1. amorphous ZrO2–YZr interface: ML-DFT-r2SCAN (remark: a learned potential made the glass; this method failed a lab check) effective work function 3.60 eV
2. amorphous SiO2–CuZr interface: ML-DFT-r2SCAN (remark: a learned potential made the glass; this method failed a lab check) effective work function 3.79 eV
3. amorphous ZrO2–AlRh interface: ML-DFT-r2SCAN (remark: a learned potential made the glass; this method failed a lab check) effective work function 4.07 eV
4. amorphous HfSiO4–crystalline Ta3ZrC4 interface: ML-DFT-r2SCAN (remark: a learned potential made the glass; this method failed a lab check) effective work function 4.22 eV
5. amorphous SiO2–crystalline Zr3GaC4 interface: ML-DFT-r2SCAN (remark: a learned potential made the glass; this method failed a lab check) effective work function 3.65 eV
6. amorphous HfO2–crystalline AgIr interface, with 4.5 interfacial O atoms per nm²: ML-DFT-r2SCAN (remark: a learned potential made the glass; this method failed a lab check) effective work function 5.68 eV
7. largely disordered Pb3Zr on amorphous HfO2: ML-DFT-r2SCAN (remark: a learned potential made the glass; this method failed a lab check) effective work function 3.75 eV
8. amorphous ZrO2–Bi3Pd interface: ML-DFT-r2SCAN (remark: a learned potential made the glass; this method failed a lab check) effective work function 4.35 eV